Ca₂CuF₈Sr (space group P-1, triclinic) was studied in ML-r2SCAN (remark: without LO-TO splitting), where its highest optical phonon frequency at Γ equals 490 1/cm.
The (11-1) surface of Cs2CS3 (space group C2/c) (from the bulk band edges) was studied in ML-HSE06, where its IP equals 4.86 eV.
Within ML-r2SCAN, the H₄MgNa₂(001) surface (space group I4₁/acd, tetragonal) is found to have an IP of 4.74 eV.
Within ML-r²SCAN+D3, non-crystalline Si₂₁As₂₃Se₅₆ (at.%) (remark: a learned potential made the glass) is found to have a ΔE_form of -0.23 eV atom⁻¹.
Within ML-HSE06, AlGa₂GeOsTc (space group C2, monoclinic) is found to have a predicted Eg of 1.10 eV.
P21/m Nb2Se3(10-1) on Pm-3m BaZrO3(100), fit 2 was studied in ML-r²SCAN+rVV10 with HSE06 band edges (remark: this method failed a lab check), where its Schottky barrier Φn equals 2.56 eV.
Within ML-HSE06, F₇RhSr₂ (space group P2₁/c, monoclinic) is found to have an ε∞ of 2.41.
Within ML-r2SCAN, Ir₇O₄₈Sr₂₄Zn (space group P-1, triclinic) is found to have a G-modulus of 44.5 GPa.
Within ML-PBEsol, the (100) surface of LaCu2Ba (space group Fm-3m) is found to have a work function Φ of 2.87 eV.
Within ML-r2SCAN, Rh2PtCu (space group R3m) is found to have a plasma energy of 6.69 eV.
Within ML-r2SCAN, LaIrP (space group I41md) is found to have a formation enthalpy of -1.33 eV atom⁻¹.
Within ML-r2SCAN, neutral v_Ag in Ag₁₂CaGa₅In₂Mg (space group R-3m, rhombohedral) (in the silver-rich limit) is found to have a defect formation energy of 0.21 eV.
Within ML-r2SCAN, Cu₂Hf₃In₂Se₈ (space group C2/m, monoclinic) is found to have an effective hole mass of 0.61 m_e.
non-crystalline Ga₂O₃–SiO₂–WO₃ (25 mol% Ga₂O₃, 37.5 mol% SiO₂, 37.5 mol% WO₃) was studied in ML-r²SCAN+rVV10 (remark: a learned potential made the glass), where its modulus of elasticity equals 47.3 GPa.
Within ML-r²SCAN+rVV10, Ca₂Cl₆KNa (space group R3, rhombohedral) is found to have an effective hole mass of 9.6 m_e.
A single Ba ↔ Al site swap in BaAl₂O₄ (barium aluminate) (space group P2₁/c, monoclinic) (charge: 0) was studied in ML-r2SCAN, where its antisite pair formation energy (nearby sites) equals 4.92 eV.
Within ML-r²SCAN+rVV10, H12PtPb8C16O10 (space group Pm) is found to have a bulk elastic modulus of 40.0 GPa.
Within ML-r²SCAN with HSE06 band edges, C_As in CdSiAs₂ (cadmium silicon arsenide) (space group Pca2₁, orthorhombic) (Δμ at the growth limit of lowest defect ΔHf) (remark: further charges may be stable) is found to have a defect formation energy E^f for a mid-gap Fermi level of 1.99 eV.
single-layer GaTe on a Ru (0001) electrode was studied in ML-r²SCAN+rVV10, where its work of adhesion W_adh for rigid separation equals 1.37 J/m2.
Within ML-r²SCAN+rVV10 with HSE06 band edges, a CoAl (110)/Sn-terminated SrSnO₃ (010) stack is found to have a Schottky barrier Φn of 0.57 eV.
ZnF₂ (100) [P4₂/mnm] covered by Sb₂Se₃ (100) [Pnma] was studied in ML-r²SCAN+rVV10 (remark: this method failed a lab check), where its work of separation W_sep equals 0.27 J/m2.
amorphous Te68W32 oxide was studied in ML-r2SCAN (remark: a learned potential made the glass), where its static relative permittivity equals 23.9.
Within ML-r2SCAN, a-Co₄₉W₄₇Si₄ (at.%) (remark: a learned potential made the glass) is found to have a per-atom formation energy of 0.26 eV atom⁻¹.
Au₄Li₁₅ (space group I-43d, cubic) was studied in ML-r2SCAN, where its resistivity ρ at 300 K equals 40.5 μΩ cm.
Within ML-r²SCAN+rVV10, BrCl₅Ru₂ (space group Pmmn, orthorhombic) is found to have a G-modulus of 13.5 GPa.
Within ML-r2SCAN, the BrMgRbS(100) surface (space group Pnma, orthorhombic) is found to have a γ_surf of 0.26 J/m2.
SiSe₂ (010) [Ibam] on top of ZnS (110) [F-43m] was studied in ML-r²SCAN+rVV10 with HSE06 band edges, where its hole barrier from SiSe₂ into ZnS equals 0.29 eV.
a Pd (001)/V₂C (111) stack was studied in ML-r²SCAN+rVV10 (remark: this method failed a lab check), where its work of separation W_sep equals 4.25 J/m2.
Na₃OCl (100) [Pm-3m] covered by Y₂BiO₂ (001) [I4/mmm] was studied in ML-r²SCAN+rVV10 (remark: this method failed a lab check), where its work of separation W_sep equals 1.76 J/m2.
Within ML-r2SCAN, a dilute Si solute in Mn (space group P63/mmc) is found to have an E_sol relative to the pure solute element of -0.80 eV.
Within ML-r2SCAN, the BrClOSr₂(10-1) surface (space group C2/m, monoclinic) (from the bulk band edges) is found to have an IP of 5.33 eV.
non-crystalline SnO₂–GeO₂–Li₂O (48 mol% SnO₂, 35.1 mol% GeO₂, 17 mol% Li₂O) was studied in ML-r²SCAN+rVV10 (remark: a learned potential made the glass), where its density ρ equals 5.11 g/cm^3.